Approximate values from a learned model for possibly hypothetical materials (not first-principles results)

[ML-r²SCAN] Zr5Rh4Al in P4/mmm: reflection dip wavelength λ_dip = 435 nm
[ML-r²SCAN] ZrMg4Zn3 in R-3m: reflection dip wavelength λ_dip = 538 nm
[ML-r²SCAN] LaCu7 in Pmmm: reflection dip wavelength λ_dip = 448 nm
[ML-r²SCAN] ordered Hf0.5Ti0.5Pd2Zn in P4/mmm: reflection dip wavelength λ_dip = 503 nm
[ML-r²SCAN] SrRhPdP2 in I-4m2: reflection dip wavelength λ_dip = 486 nm
[ML-r²SCAN] Hf2AlN in P6_3/mmc: reflection dip wavelength λ_dip = 607 nm
[ML-r²SCAN] AcAuAl6 in P4/mmm: reflection dip wavelength λ_dip = 645 nm
[ML-r²SCAN] ordered MgSc3Al0.5In2.5Ag in P3m1: reflection dip wavelength λ_dip = 441 nm